| Formula | Symmetry | Functional | Result |
|---|---|---|---|
| tetragonal SrS$_{2}$(112) deposited on tetragonal ZnGa$_{2}$Se$_{4}$(100) | - | ML-r2SCAN+rVV10 with HSE06 band edges | VBO (film − the substrate) 1.24 eV |
| LaPO$_{3}$ | #22 | ML-r2SCAN meta-GGA | electronic contribution to the dielectric constant from r2SCAN 3.73 |